Machine-learning estimates, not calculations

{"formula": "LaZn(110) covered by NdPt2(110)", "xc": "surrogate r²SCAN+rVV10", "work of separation [J/m²]": 2.92}
{"formula": "P63/mmc Zr(0001) on P42/mnm TaO2(110)", "xc": "surrogate r²SCAN+rVV10", "work of separation [J/m²]": 3.25}
{"formula": "NaErS2(10-14) covered by SrN6(011)", "xc": "surrogate r²SCAN+rVV10", "work of separation [J/m²]": 0.39}
{"formula": "CaAgAs(10-10) covered by Li2Se(111)", "xc": "surrogate r²SCAN+rVV10", "work of separation [J/m²]": 0.94}
{"formula": "BiOI(001) covered by Co2MnSi(110)", "xc": "surrogate r²SCAN+rVV10", "remark": "this method failed a lab check: work of separation", "work of separation [J/m²]": 0.42}
{"formula": "P6/mmm YGa2(0001) on P6/mmm SrAg5(0001)", "xc": "surrogate r²SCAN+rVV10", "work of separation [J/m²]": 2.15}
{"formula": "Ag2O3(010) covered by NiAs(10-10)", "xc": "surrogate r²SCAN+rVV10", "remark": "this method failed a lab check: work of separation", "work of separation [J/m²]": 4.31}
{"formula": "Fm-3m Pt(111) on R-3m Bi(01-12)", "xc": "surrogate r²SCAN+rVV10", "work of separation [J/m²]": 2.42}
{"formula": "Ta5B6(010) covered by RuO2(101)", "xc": "surrogate r²SCAN+rVV10", "work of separation [J/m²]": 3.71}
{"formula": "P63/mmc Os(10-10) on F-43m AgI(110)", "xc": "surrogate r²SCAN+rVV10", "remark": "this method failed a lab check: work of separation", "work of separation [J/m²]": 1.58}
{"formula": "SrHg(110) covered by CoPt(001)", "xc": "surrogate r²SCAN+rVV10", "work of separation [J/m²]": 2.76}
{"formula": "P6/mmm ThIr5(10-10) on Fm-3m PrH2(111)", "xc": "surrogate r²SCAN+rVV10", "work of separation [J/m²]": 3.42}